Machine-learning estimates, not calculations

crystal	symmetry	system	method	remark	result
HfSiO4	I41/amd	Be on Si's site next to Cl on O's site	surrogate HSE	shallow levels aren't counted	(+2/+1) thermodynamic transition level above the valence band edge 0.46 eV
ZrSiO4	I41/amd	Y on Zr's site next to interstitial K	surrogate HSE	shallow levels aren't counted	(+1/0) thermodynamic transition level above the valence band edge 0.06 eV
sinoite (Si2N2O)	-	Na_{i}–Sr_{Si}	surrogate HSE	shallow levels aren't counted	(0/−1) thermodynamic transition level above the valence band edge 1.87 eV
Cu2O	Pn-3m	S on O's site next to interstitial Be	ML-predicted HSE	shallow levels aren't counted	(+2/+1) thermodynamic transition level above the valence band edge 0.97 eV
monoclinic ZrO2	P21/c, monoclinic	Cu_{i}–Hf_{Zr}	surrogate HSE	shallow levels aren't counted	(+2/+1) thermodynamic transition level above the valence band edge 2.36 eV
cubic Y2O3	Ia-3, cubic	Y_{O}–Nb_{Y}	ML-estimated HSE	shallow levels aren't counted	(+3/+2) thermodynamic transition level above the valence band edge 3.06 eV
wurtzite BeO	P63mc, hexagonal	Fe_{i}–C_{O}	ML-HSE	shallow levels aren't counted	(0/−1) thermodynamic transition level above the valence band edge 5.68 eV
4H-SiC	P63mc, hexagonal	S_{C}–O_{Si}	ML-HSE	shallow levels aren't counted	(−1/−2) thermodynamic transition level above the valence band edge 3.1 eV
cubic Sc2O3	-	V_{O}–Sn_{Sc}	surrogate HSE	shallow levels aren't counted	(+1/0) thermodynamic transition level above the valence band edge 4.46 eV
diamond cubic Si	Fd-3m	interstitial Si next to interstitial Si	estimated HSE	shallow levels aren't counted	(+1/0) thermodynamic transition level above the valence band edge 0.37 eV
m-HfO2	-	Fe_{i}–N_{O}	surrogate HSE	shallow levels aren't counted	(+1/0) thermodynamic transition level above the valence band edge 3.14 eV
α-quartz GeO2	P3121	P on Ge's site next to interstitial Fe	ML-HSE	shallow levels aren't counted	(+3/+2) thermodynamic transition level above the valence band edge 1.4 eV